Calculated results with some random noise added

formula	system	method	remark	binding energy (positive if they attract) (Fermi level at the host's own trapped hole's level) [eV]
monoclinic HfO2	one Sn atom in place of a host Hf atom and Ca occupying one Hf site on neighbouring sites	approximate HSE06	the host may rearrange around Ca_Hf–Sn_Hf(0); the host may rearrange around Ca_Hf(0)	0.58